Machine-learning estimates, not calculations

- cubic yttrium antimonide (100) grown on body-centered cubic tungsten(110): surrogate r2SCAN+rVV10 work per unit area to separate the interface into two free surfaces 2.48 J/m²
- cubic YPt3(100) grown on orthorhombic cesium lead bromide (010): surrogate r2SCAN+rVV10 (remark: this method failed a lab check: work of separation) work per unit area to separate the interface into two free surfaces 1.38 J/m²
- Co2Si-type dinickel germanide (001) grown on cubic tetrairon nitride (100): surrogate r2SCAN+rVV10 work per unit area to separate the interface into two free surfaces 4.37 J/m²
- orthorhombic GeAsSe(001) grown on β-TeO3(01-12): surrogate r2SCAN+rVV10 work per unit area to separate the interface into two free surfaces 0.93 J/m²
- Pm-3m PrCd(110) on Fm-3m Au(100): surrogate r2SCAN+rVV10 work per unit area to separate the interface into two free surfaces 2.8 J/m²
- Pm-3m NiAl(110) on C2/m In2Ge2O7(110): surrogate r2SCAN+rVV10 (remark: this method failed a lab check: work of separation) work per unit area to separate the interface into two free surfaces 1.75 J/m²
- orthorhombic Pt2Ge3(100) grown on hexagonal zinc(10-10): surrogate r2SCAN+rVV10 work per unit area to separate the interface into two free surfaces 2.21 J/m²
- L12 trinickel silicide (110) grown on rhombohedral ZnPtF6(01-12): surrogate r2SCAN+rVV10 (remark: this method failed a lab check: work of separation) work per unit area to separate the interface into two free surfaces 1.47 J/m²
- I4/mcm Ta5Si3(101) on P63mc GaN(10-10): surrogate r2SCAN+rVV10 (remark: this method failed a lab check: work of separation) work per unit area to separate the interface into two free surfaces 2.56 J/m²
- cubic gallium nitride (110) grown on orthorhombic strontium pyroniobate (010): surrogate r2SCAN+rVV10 work per unit area to separate the interface into two free surfaces 0.79 J/m²
- cubic ruthenium monosilicide (110) grown on cubic osmium monosilicide (110): surrogate r2SCAN+rVV10 work per unit area to separate the interface into two free surfaces 5.67 J/m²
- face-centered cubic aluminum(100) grown on CuAu-type NbIr(101): surrogate r2SCAN+rVV10 work per unit area to separate the interface into two free surfaces 3.84 J/m²
- hexagonal titanium(10-10) grown on cubic Pd3Sn(111): surrogate r2SCAN+rVV10 work per unit area to separate the interface into two free surfaces 3.92 J/m²
- R-3m CdCN2(01-12) on P42/nmc HfO2(100): surrogate r2SCAN+rVV10 work per unit area to separate the interface into two free surfaces 1.74 J/m²
- hexagonal BaAg5(0001) grown on cubic iridium(111): surrogate r2SCAN+rVV10 work per unit area to separate the interface into two free surfaces 2.98 J/m²
- tetragonal Na2HgO2(001) grown on cubic beryllium sulfide (100): surrogate r2SCAN+rVV10 work per unit area to separate the interface into two free surfaces 1.4 J/m²